Estimates, from a fitted model

Columns: ML-estimated enthalpy of formation [eV/atom]; ML-estimated Debye temperature [K]; ML-estimated mean atomic volume [Å³]
Hg$_2$TiO$_4$: -1.7 213 13.82
PtAu: 0.03 209 15.83
Ta4Pb: 0.01 219 18.90
VH3CS5: -0.33 242 17.28
SnFeRb$_2$Se$_4$: -0.9 162 31.7
AsF$_3$: -2.2 186 16.48
KCu$_2$Te$_2$ (I4/mmm): -0.49 176 25.5
FeBr (P4$_2$/ncm): -0.56 163 22.6